In0.6875Al0.3125As/In0.6875Al0.3125P on InP(001) by ML-HSE06 with spin–orbit coupling (remark: this method failed a lab check) -> valence band offset ΔE$_{v}$ (positive if lower in the second layer) 0.39 eV
Sr$_{2}$Ca$_{4}$Zn$_{3}$N$_{6}$ (space group C2/m) by ML-r2SCAN -> electron band mass 0.28 m0
bismuth oxytelluride (100) (space group Pnma) by ML-r2SCAN+rVV10 -> ionization potential (IP) 4.55 eV
C$_{13}$H$_{17}$BrN$_{4}$O$_{3}$ (space group P$\bar{1}$) by ML-HSE06 -> predicted E$_{gap}$ 3.58 eV
Mg7Ni17Sn8 (space group Fm-3m), (110) surface by ML-RPBE -> DFT-RPBE adsorption energy E$_{ads}$ of O -0.57 eV
Ca$_{5}$Al$_{5}$Sn (space group P$\bar{6}$m2), neutral Al vacancy ($\mathrm{V_{Al}}$), at the Al-rich extreme by ML-r2SCAN -> formation energy 1.26 eV
BaYO(BO3) (space group Ama2, no. 40), (110) slab by ML-r2SCAN -> ionization potential (IP) 5.23 eV
NaHfInBO8 (space group P-1) by ML-r2SCAN+U -> shear modulus μ 30.1 GPa
P42/mnm MgSb2O6(001) on P63/mmc MoS2(0001) by ML-r2SCAN+rVV10 (remark: this method failed a lab check) -> work of separation per unit area 0.47 J/m2
Re$_{3}$Fe (space group P6$_{3}$/mmc) by ML-r2SCAN -> enthalpy of formation 0.07 eV/atom
Sc$_{3}$CoC$_{4}$/c-BN(001) Schottky contact by ML-r2SCAN with HSE06 band edges (remark: this method failed a lab check) -> φ$_{Bn}$ 3.14 eV
LiZnF$_{3}$ (space group R3c) by ML-r2SCAN -> electron band mass 0.56 m0
a-As$_{42}$Sb$_{7}$Se$_{51}$ by ML-HSE06 (remark: a learned potential made the glass) -> predicted electronic band gap ignoring tail states 2.04 eV
Nb$_{5}$Te$_{4}$(110)/rhombohedral LaAlO$_{3}$(10$\bar{1}$4) interface by ML-r2SCAN+rVV10 with HSE06 band edges (remark: this method failed a lab check) -> φ$_{Bn}$ 1.20 eV
Na$_{4}$LiF$_{5}$ (space group P3m1) by ML-r2SCAN+U and HSE06 -> ε$_{s}$ 5.51
Y$_{3}$Zn$_{9}$Al$_{2}$ (space group Immm) by ML-r2SCAN -> bulk modulus B$_{0}$ 84 GPa